Estimated by a model fitted to DFT

Q: What does ML-r2SCAN+rVV10 give for Pm-3m HoTl(100) on Fm-3m ThGe(100)?
A: The interfacial work of separation is 2.13 J/m2.

Task: estimate the ML-r2SCAN+rVV10 result for P6/mmm TiB2(10-12) on Fd-3m C(111) (remark: this method failed a lab check: work of separation).
Answer: interfacial work of separation 5.47 J/m2

Q: What does ML-r2SCAN+rVV10 give for rhombohedral Bi2Te2S(0001)/cubic SrS(100)?
A: The interfacial work of separation is 0.34 J/m2.

Q: What does ML-r2SCAN+rVV10 give for monoclinic TiO(20-1)/tetragonal AuI(001) (remark: this method failed a lab check: work of separation)?
A: The interfacial work of separation is 1.18 J/m2.

Task: estimate the ML-r2SCAN+rVV10 result for P-4m2 CdZnTe2(112) [zincblende (110)] on Fm-3m SrS(100).
Answer: interfacial work of separation 0.29 J/m2

Task: estimate the ML-r2SCAN+rVV10 result for Fd-3m Ge(110) on Pna21 CdP2(100).
Answer: interfacial work of separation 1.15 J/m2

Q: What does ML-r2SCAN+rVV10 give for cubic V3Si(111)/trigonal MgBr2(0001) (remark: this method failed a lab check: work of separation)?
A: The interfacial work of separation is 0.65 J/m2.

Q: What does ML-r2SCAN+rVV10 give for marcasite-type CuSe2(010)/hexagonal TaS2(0001)?
A: The interfacial work of separation is 0.33 J/m2.

Task: estimate the ML-r2SCAN+rVV10 result for hexagonal Ti2AlC(0001)/monoclinic Y2MoO6(010) (remark: this method failed a lab check: work of separation).
Answer: interfacial work of separation 4.07 J/m2

Task: estimate the ML-r2SCAN+rVV10 result for cubic Mo3Ge(111)/tetragonal LaOF(101) (remark: this method failed a lab check: work of separation).
Answer: interfacial work of separation 1.93 J/m2

Q: What does ML-r2SCAN+rVV10 give for a Cd(0001) coating on ZrSi(111) (FeB structure) (remark: this method has passed no lab check, and failed one on pairs that react)?
A: The interfacial work of separation is 1.59 J/m2.

Task: estimate the ML-r2SCAN+rVV10 result for P6/mmm ThNi2(10-10) on P63/mmc MoTe2(0001) (remark: this method failed a lab check: work of separation).
Answer: interfacial work of separation 1.41 J/m2

Task: estimate the ML-r2SCAN+rVV10 result for B27-TiB(001)/cubic MgAg(111).
Answer: interfacial work of separation 2.49 J/m2

Q: What does ML-r2SCAN+rVV10 give for Pm-3m BaMoO3(100) on P-3m1 CaI2(0001) (remark: this method failed a lab check: work of separation)?
A: The interfacial work of separation is 0.48 J/m2.

Task: estimate the ML-r2SCAN+rVV10 result for P3121 IrGe4(0001) on P63/mmc Ru(0001).
Answer: interfacial work of separation 3.65 J/m2

Task: estimate the ML-r2SCAN+rVV10 result for orthorhombic VB(010)/tetragonal KGa3(112) (remark: this method failed a lab check: work of separation).
Answer: interfacial work of separation 2.76 J/m2

Q: What does ML-r2SCAN+rVV10 give for anti-ThCr2Si2-type Gd2BiO2(101)/cubic PdCu3(100)?
A: The interfacial work of separation is 1.66 J/m2.

Q: What does ML-r2SCAN+rVV10 give for cubic InAs(110)/B1 KI(110)?
A: The interfacial work of separation is 0.24 J/m2.

Q: What does ML-r2SCAN+rVV10 give for orthorhombic ZrTe5(010)/tetragonal FePt(101)?
A: The interfacial work of separation is 1.01 J/m2.

Task: estimate the ML-r2SCAN+rVV10 result for a Sr(001) coating on MoSi2(110) (molybdenum disilicide structure) (remark: this method has passed no lab check, and failed one on pairs that react).
Answer: interfacial work of separation 1.5 J/m2

Task: estimate the ML-r2SCAN+rVV10 result for Cmcm HfSi2(021) on P63/mmc Lu(10-10).
Answer: interfacial work of separation 3.57 J/m2

Q: What does ML-r2SCAN+rVV10 give for Cmcm ZrGe2(010) on I-42d AgInTe2(110) (remark: this method failed a lab check: work of separation)?
A: The interfacial work of separation is 1.31 J/m2.

Task: estimate the ML-r2SCAN+rVV10 result for Ce(111) on LaInO3(100) (orthorhombic perovskite structure) (remark: this method failed a lab check: a work of adhesion's change between two substrates).
Answer: interfacial work of separation 3.04 J/m2

Q: What does ML-r2SCAN+rVV10 give for rutile IrO2(100)/hexagonal AlB2(0001)?
A: The interfacial work of separation is 6.03 J/m2.